Machine-learning estimates, not calculations

ML-estimated DFT-HSE06 predicts that Ag on Si's site next to C on Si's site in diamond cubic Si (Fd-3m) (remark: shallow levels aren't counted) has a transition level below conduction band (+1/0) of 1.03 eV. surrogate DFT-HSE06 predicts that C on O's site next to Y on Ga's site in β-Ga2O3 (C2/m) (remark: shallow levels aren't counted) has a transition level below conduction band (-1/-2) of 0.27 eV.